Approximate values from a learned model for known or invented materials (not calculations).

formula & functional & remark & result \\
\hline
Pt3Sn(111) on Ta2O5(111) (B-type pentoxide structure) & ML-r2SCAN+rVV10 with HSE06 band edges & - & electron Schottky barrier 1.5 eV \\
(Ta$_2$O$_5$)$_{0.326}$(SiO$_2$)$_{0.507}$(La$_2$O$_3$)$_{0.123}$(HfO$_2$)$_{0.043}$ glass & ML-r2SCAN with HSE06's shift & a learned potential made the glass; this method failed a lab check & predicted Tauc gap energy E$_T$ 5.1 eV \\